# A fitted model's guesses (not first-principles results)

ML-r²SCAN gives orthorhombic Sn₅Zr₂O₁₂ in Pbca, orthorhombic a direction-averaged coefficient of linear thermal expansion (CLTE) at 300 K of 4.9 ppm/°C.